Estimated by a model fitted to DFT

Al(001) on NbB(111) (CrB structure) | ML-estimated r2SCAN+rVV10 (remark: this method has passed no lab check, and failed one on pairs that react) | interfacial work of separation 3.49 J m-2
hexagonal PtSn(101̄0) with an orthorhombic Hf₃AlN(001) overlayer | ML-estimated r2SCAN+rVV10 | interfacial work of separation 2.84 J m-2
Fm-3m Pt(111) on C2/c BiO2(11-1) | ML-estimated r2SCAN+rVV10 (remark: this method failed a lab check: work of separation) | interfacial work of separation 1.45 J m-2
Fm-3m ScS(100) on P42/mnm RuO2(100) | ML-estimated r2SCAN+rVV10 | interfacial work of separation 3.11 J m-2
trigonal Se(101̄0) with an orthorhombic BaAu₂P₄(001) overlayer | ML-estimated r2SCAN+rVV10 | interfacial work of separation 0.38 J m-2
CsCl-type LiTl(110) with a TaN(112̄0) [P6̄m2] overlayer | ML-estimated r2SCAN+rVV10 | interfacial work of separation 2.46 J m-2
tetragonal ZnF₂(101) with a monoclinic MgWO₄(111̄) overlayer | ML-estimated r2SCAN+rVV10 | interfacial work of separation 0.7 J m-2
orthorhombic TiSi(001) with a tetragonal Ta₂Ni(101) overlayer | ML-estimated r2SCAN+rVV10 | interfacial work of separation 3.85 J m-2
monoclinic Y₂Si₂O₇(110) with a cubic CaS(100) overlayer | ML-estimated r2SCAN+rVV10 | interfacial work of separation 0.82 J m-2
P-3m1 HfSe2(0001) on I4/mmm Sr2ZnN2(001) | ML-estimated r2SCAN+rVV10 | interfacial work of separation 0.61 J m-2
tetragonal AgTcO₄(112) with an ε-GaSe(0001) overlayer | ML-estimated r2SCAN+rVV10 | interfacial work of separation 0.27 J m-2
rock-salt LiF(100) with a rhombohedral LaCuO₃(011̄2) overlayer | ML-estimated r2SCAN+rVV10 (remark: this method failed a lab check: work of separation) | interfacial work of separation 0.9 J m-2
hexagonal PtSn(101̄0) with a γ′-Cu₃Al(001) overlayer | ML-estimated r2SCAN+rVV10 | interfacial work of separation 1.82 J m-2
rutile IrO₂(110) with a cubic MgAu(110) overlayer | ML-estimated r2SCAN+rVV10 | interfacial work of separation 2.85 J m-2
Pmmn Ag3Sn(100) on Fm-3m Ni(100) | ML-estimated r2SCAN+rVV10 | interfacial work of separation 3.02 J m-2
cubic MgAu(110) with an orthorhombic SrSn(001) overlayer | ML-estimated r2SCAN+rVV10 | interfacial work of separation 1.28 J m-2
cubic C(100) with a trigonal SrMg₂N₂(101̄1) overlayer | ML-estimated r2SCAN+rVV10 | interfacial work of separation 1.17 J m-2
orthorhombic P(010) with a 4H SiC(101̄0) overlayer | ML-estimated r2SCAN+rVV10 | interfacial work of separation 1.24 J m-2
rhombohedral SnSb₂Te₄(0001) with a cubic SrSe(100) overlayer | ML-estimated r2SCAN+rVV10 | interfacial work of separation 0.33 J m-2
P63/mmc YSF(0001) on F-43m GaAs(111)A | ML-estimated r2SCAN+rVV10 | interfacial work of separation 0.89 J m-2
hexagonal K₃Sb(0001) with a cubic NdB₆(111) overlayer | ML-estimated r2SCAN+rVV10 (remark: this method failed a lab check: work of separation) | interfacial work of separation 0.77 J m-2
R-3m Bi(0001) on Pm-3m PdCu3(111) | ML-estimated r2SCAN+rVV10 | interfacial work of separation 1.34 J m-2
AlB2-type ThNi₂(101̄0) with a B₂₇-TiB(210) overlayer | ML-estimated r2SCAN+rVV10 | interfacial work of separation 4.58 J m-2
Cc Cu2SiSe3(010) on P-3m1 Mg3Nb6O11(11-20) | ML-estimated r2SCAN+rVV10 | interfacial work of separation 1.17 J m-2